{"formula": "GeO2(100) (P42/mnm)/Bi2S3(100) (Pnma) stack", "xc": "ML-r2SCAN+rVV10 with HSE06 band edges", "valence offset (film less substrate) [eV]": -2.54}
{"formula": "SrCaSn(100) (Pnma)/RuAs2(010) (Pnnm) stack", "xc": "ML-r2SCAN+rVV10 with HSE06 band edges", "valence offset (film less substrate) [eV]": 0.76}
{"formula": "BeF2(10-11) (P3121)/SrCaGe(001) (Pnma) stack, fit 2", "xc": "ML-r2SCAN+rVV10 with HSE06 band edges", "valence offset (film less substrate) [eV]": -7.25}
{"formula": "CsAu(110) (Pm-3m)/Si(111) (Fd-3m) stack", "xc": "ML-r2SCAN+rVV10 with HSE06 band edges", "valence offset (film less substrate) [eV]": -0.33}
{"formula": "TiO2(101) (I41/amd)/CsAgO(110) (I4/m) stack", "xc": "ML-r2SCAN+rVV10 with HSE06 band edges", "valence offset (film less substrate) [eV]": -2.31}
{"formula": "CaMg2Bi2(10-11) (P-3m1)/AgInO2(01-12) (R-3m) stack", "xc": "ML-r2SCAN+rVV10 with HSE06 band edges", "valence offset (film less substrate) [eV]": 2.22}
{"formula": "KCl(110) (Fm-3m)/HfO2(001) (Pbca) stack", "xc": "ML-r2SCAN+rVV10 with HSE06 band edges", "valence offset (film less substrate) [eV]": -0.11}
{"formula": "P-4m2 AlInAs2(100) [zincblende (110)] on Pnnm FeP2(101)", "xc": "ML-r2SCAN+rVV10 with HSE06 band edges", "valence offset (film less substrate) [eV]": -0.02}
{"formula": "InGa3N4(010) (Cm) [wurtzite (11-20)]/LiF(100) (Fm-3m) stack", "xc": "ML-r2SCAN+rVV10 with HSE06 band edges", "valence offset (film less substrate) [eV]": 4.50}
{"formula": "Cu2CdSnTe4(001) (I-42m)/Ca2ZnN2(001) (I4/mmm) stack", "xc": "ML-r2SCAN+rVV10 with HSE06 band edges", "valence offset (film less substrate) [eV]": -0.22}
{"formula": "Pm-3m BaZrO3(100) on R-3m KDyS2(10-14)", "xc": "ML-r2SCAN+rVV10 with HSE06 band edges", "remark": "4f levels left out", "valence offset (film less substrate) [eV]": -1.86}
{"formula": "AlP(110) (F-43m)/MoTe2(0001) (P63/mmc) stack", "xc": "ML-r2SCAN+rVV10 with HSE06 band edges", "valence offset (film less substrate) [eV]": -1.02}